* amorphous Si90Mg10 oxynitride with 6% N: ML-r²SCAN with HSE06's shift (remark: a learned potential made the glass; this method failed a lab check) estimated optical gap E_opt from Tauc extrapolation 6.62 eV